ML-DFT-r2SCAN predicts that a-Co-Fe-B-Ta (19 at.% Fe, 11 at.% B and 10 at.% Ta, balance Co) (remark: a learned potential made the glass; the modulus is about 15% above a fully relaxed glass's) has an E of 170 GPa. ML-r²SCAN+D3 predicts that melt-quenched amorphous Te-Sb-Si (21 at.% Sb and 14 at.% Si, balance Te) (remark: a learned potential made the glass) has an estimated bandgap energy with band tails omitted of 1.14 eV. ML-r²SCAN+rVV10 with HSE06 band edges gives Fm-3m NaH(100) on F-43m BN(110) a valence band offset ΔEv (positive if lower in BN) of 1.27 eV. ML-r²SCAN+rVV10 with HSE06 band edges predicts that an orthorhombic AlGaN₂ (110) [wurtzite (10-10)]/orthorhombic Sr₃As₄ (010) stack has a valence band offset ΔEv (positive if lower in Sr₃As₄) of -1.90 eV.